Estimates from a network trained on simulations for materials that may not exist (not simulated directly)

ML-r2SCAN+rVV10 with HSE06 band edges run on Pt3Sn (111)/NaF (110) interface finished: electron barrier = 3.9 eV
ML-r²SCAN run on AlY2Li3N4 (space group P-3m1, No. 164), (0001) surface, from the bulk band edges finished: ionization potential = 2.7 eV
ML-HSE run on Mn(H2PO4)2·2H2O (space group P21/c) finished: estimated band gap = 5.6 eV
ML-r2SCAN+rVV10 with HSE06 band edges run on cubic Fe (100) on cubic GeTe (111) (remark: this method failed a lab check) finished: electron barrier = 0.2 eV
ML-r2SCAN+U run on VAl2Si2O8 (space group P-3, No. 147) finished: electron effective mass = 0.5 m_e
ML-r2SCAN+rVV10 run on ZnMn4F2O4·2H2O (space group P21/c, No. 14), (010) surface finished: surface energy = 0.7 J/m2
ML-PBEsol+U run on ReCaO3 (space group Pnma, No. 62) finished: static dielectric constant = 20
ML-r2SCAN+rVV10 run on InSb (space group F-43m), (110) surface finished: ionization potential = 4.7 eV
ML-r2SCAN+rVV10 run on CuKTe (space group P4/nmm, No. 129), (001) surface finished: ionization potential = 1.9 eV
ML-r2SCAN and HSE06 run on WNb4O13 (space group P1, No. 1) finished: static dielectric constant = 34
ML-r²SCAN run on SrCaSbF (space group P4/nmm) (remark: without LO-TO splitting) finished: highest zone-center phonon = 278 cm-1
ML-r2SCAN+rVV10 run on Sr2NaCsGe6As6 (space group P4mm, No. 99) finished: formation energy = -0.5 eV/atom
ML-r²SCAN run on magnesium metaborate (space group R-3, No. 148) finished: electronic permittivity = 2.8
an ML model of a dielectric-dependent hybrid with spin–orbit coupling run on AgTaO3/Sr0.5Pb0.5SnO3 on SrSnO3(001) (remark: this method failed a lab check) finished: electron barrier from the first layer into the second = 0.0 eV
ML-HSE run on Mg2CaSb2 (space group P-3m1, No. 164), (10-10) surface, from the bulk band edges finished: ionization potential = 3.4 eV
ML-r²SCAN run on SnGa3Ti4Te4 (space group R3, No. 146) finished: mean linear thermal expansion at 300 K = 13 ppm/K
ML-GGA-PBEsol run on RuTa4Zr (space group P4/nmm, No. 129) finished: formation energy = -0.2 eV/atom
ML-r2SCAN with HSE06 band edges run on Fe5Si3 on Ge(110) (remark: this method failed a lab check) finished: electron barrier = 0.5 eV
ML-r²SCAN run on PtRhTa (space group Cmcm, No. 63) finished: shear modulus = 86 GPa
ML-r2SCAN+rVV10 with HSE06 band edges run on R-3m SrSn2As2(0001) on I222 Ag2BaSnS4(100) (remark: this method failed a lab check) finished: electron barrier = 0.2 eV
ML-r2SCAN+rVV10 run on Ga3B10As6S10 (space group P-1, No. 2) (remark: without LO-TO splitting) finished: highest zone-center phonon = 910 cm-1
ML-HSE run on ScSb3O6 (space group P21, No. 4) finished: estimated band gap = 3.4 eV
ML-r²SCAN run on SnRu2Al (space group P-6m2, No. 187) finished: formation energy = -0.2 eV/atom
ML-r2SCAN+rVV10 run on Pm-3m KMgF3(110) on Pnma GeS(001), fit 3 (remark: this method failed a lab check) finished: work of separation = 0.3 J/m²